Task: estimate the ML-DFT (r2SCAN) result for the (10-11) Na3As surface [P63/mmc] (from the bulk band edges).
Answer: ionization potential (IP) 2.68 eV

Task: estimate the ML-DFT (r2SCAN) result for the (010) surface of Ca3TiO5 [Cm] (from the bulk band edges).
Answer: ionization potential (IP) 4.82 eV

Task: estimate the ML-hybrid DFT (HSE06) result for the (010) surface of Er2Al12Ga3N17 [Cm] (from the bulk band edges) (remark: 4f levels left out).
Answer: ionization potential (IP) 5.62 eV

Q: What does ML-hybrid DFT (HSE06) give for the (001) Cs2PbGe surface [I41/a] (from the bulk band edges)?
A: The ionization potential (IP) is 2.24 eV.

Task: estimate the ML-hybrid DFT (HSE06) result for the (100) WF4 surface [P21/c] (from the bulk band edges).
Answer: ionization potential (IP) 7.35 eV

Q: What does ML-DFT (r2SCAN) give for the (10-10) Ag2InLuO4 surface [P-3m1] (from the bulk band edges)?
A: The ionization potential (IP) is 5.63 eV.

Task: estimate the ML-hybrid DFT (HSE06) result for the (100) surface of Cs3SbO4 [Pnma] (from the bulk band edges).
Answer: ionization potential (IP) 5.50 eV

Q: What does ML-DFT (r2SCAN) give for the (110) BaLa2GeO5 surface [P4/mbm] (from the bulk band edges)?
A: The ionization potential (IP) is 3.10 eV.